About these data: all values are estimated by a machine-learned model of the named method and are neither calculated nor measured. Some random noise has been added.

According to ML-predicted DFT-HSE06, the pair binding energy (neutral pair from neutral constituents, positive means attraction) for the carbon-boron pair (C(i)–B(Ge)) in diamond-cubic germanium equals 2.0 eV.
In ML-predicted DFT-r2SCAN, the relaxed film-substrate work of separation associated with the NiAl (110)-on-VB (101) interface carrying 8.9e14 nitrogen atoms per square centimetre (remark: not checked against measurements) is 1.6 J/m².
The value we adopt for the ML-predicted DFT-r2SCAN relaxed work of separation (impurity left on the energetically preferred surface) of a film of La (111) on VB (101) with nitrogen at an areal density of 2.0 nm^-2 at the interface (remark: not checked against measurements) is 2.5 J/m².
We report the ML-predicted DFT-r2SCAN relaxed work of separation (impurity left on the energetically preferred surface) for Sn (100) on WB (110) with 1.3e15 atoms/cm² of chlorine where the two meet (remark: not checked against measurements) as 1.0 J/m².
In ML-predicted DFT-HSE06, the binding energy for neutral pair from neutral constituents (energy released on pairing) associated with a complex of an interstitial Co atom and an interstitial O atom (Co<sub>i</sub>–O<sub>i</sub>) in wurtzite aluminium nitride is about 3.4 eV.
The predicted binding energy (positive if they attract) (between neutral defects) for N<sub>C</sub>-Pt<sub>Si</sub> in 4H-SiC (P6<sub>3</sub>mc, no. 186), using ML-predicted DFT-HSE06, is 3.3 eV.
The ML-predicted DFT-r2SCAN prediction for the segregation energy (final minus initial energy as the dopant leaves the semiconductor interior for the best interface site) of molybdenum at an interstitial site at the plane of contact between Cu3Se2 and Si (001) (remark: an idealized interface) is -1.49 eV.
Using ML-predicted DFT-HSE06, we find that the E_bind (positive if bound) for neutral defects for the Nb_i–H_N pair in β-Si3N4 is 3.2 eV.
The table lists the ML-predicted DFT-HSE06 association energy (positive if bound) for neutral pair from neutral constituents for the Ge_{In}–P_{O} pair in InGaZnO₄ (P2/m, ordered alloy) as 1.41 eV.
[ML-predicted DFT-r2SCAN] The dopant segregation energy for tin occupying one Si site at the boundary between Si (001) and a film of HfTiO4 (remark: an idealized interface; a learned potential made the glass) is -0.2 eV.
The ML-predicted DFT-r2SCAN segregation energy per dopant atom for one antimony atom in place of a host Si atom at the interface of YRh2 on Si (001) (remark: an idealized interface) is about -0.63 eV.
